Every entry in this file is a machine-learned estimate of what the listed functional would return, not a calculated or measured result. Some random noise has been added.

Modelling the vacancy-dopant cluster PV in Si (Fd-3m) after capturing Ti at an interstitial site (remark: all defects neutral) with surrogate HSE06, one finds that the stepwise interstitial binding energy is 2.9 eV.
As for silicon containing the Zr_i defect attached to the In2V complex, the interstitial trapping energy (energy before capture minus energy after, neutral charge states throughout) with surrogate HSE06 comes out at about 1.8 eV.
Next is the 1NN complex of C at a site normally held by Ge with interstitial Hf in Ge, where surrogate HSE06 puts the pairing energy (isolated neutral defects minus neutral pair, positive if bound) at 1.1 eV.
Note on a single Co interstitial attached to the In3V complex in silicon: trapping energy (energy released when the neutral cluster binds one more neutral interstitial) with surrogate HSE06 is 1.4 eV.
Turning to a pair of adjacent defects in SiGe comprising the vanadium interstitial and the S-on-Si substitution, the surrogate HSE06 neutral binding energy (referenced to the two isolated neutral defects, positive if pairing is favoured) amounts to about 1.1 eV.
The surrogate HSE06 data give the attachment energy (one extra neutral interstitial joining a neutral cluster, positive if bound) for the Fe interstitial bound to a vacant site bordered by one Si in substitutional positions in Ge (Fd-3m) as about 3.9 eV.
Q: What is the surrogate HSE06 overall cluster binding energy (all species neutral, positive when more stable than the fully separated parts) for a cluster of one S and two Al substituted next to a vacancy in silicon? A: 4.9 eV.
For an interstitial Al atom trapped by the vacancy-centred P3V cluster in Si (Fd-3m), we find the surrogate HSE06 capture energy (drop in energy on adding one neutral interstitial to the neutral cluster) to be 4.9 eV.
The surrogate HSE06 data give the neutral complex binding energy for a complex of W substituting for Si and the Sr_Ge substitutional defect at nearest-neighbour separation in SiGe, ordered as zinc blende (the real alloy is random) as 2.7 eV.
If you need the binding energy (energy released when two neutral defects form a neutral pair) for a complex of Re at a site normally held by Si and a single Cd atom replacing Si at nearest-neighbour separation in SiGe, ordered as zinc blende (the real alloy is random), surrogate HSE06 gives about 0.82 eV.
With exchange and correlation described by surrogate HSE06, the neutral-interstitial binding energy for germanium containing one Cr atom in an interstitial position attached to the vacancy-centred S4V cluster is about 1.2 eV.
Turning to one Ti atom in an interstitial position bound to a single SeV defect in Si (Fd-3m) (remark: all defects neutral), the surrogate HSE06 incremental interstitial binding energy amounts to about 2.95 eV.
